* MgTiIrAl intermetallic (No. 216), point defect Hᵢ: ML-r2SCAN with HSE06 band edges (remark: further charges may be stable) (+/0) level relative to the valence band maximum 1.34 eV
* AgAl3As2Se2 (P-4m2), Sb on Ag's site: ML-r2SCAN with HSE06 band edges (remark: further charges may be stable) (+/0) level relative to the valence band maximum 1.11 eV